Values estimated by a neural network for materials that may not exist (not first-principles results).

[ML-r2SCAN+rVV10 with HSE06 band edges] LaOF (101)/Cu3VS4 (100): valence band offset (LaOF relative to Cu3VS4) = -1.57 eV
[ML-r²SCAN] V in P63/mmc, single platinum impurity atom: heat of solution with respect to the pure elemental solute = -1.97 eV
[ML-r²SCAN] Mn2FeB2 in Cmmm, neutral Fe vacancy (V_Fe), iron-rich environment: energy of formation = 1.99 eV
[ML-r²SCAN] ordered K0.625Na0.25Li0.125Si(001) surface in P21: IP = 2.56 eV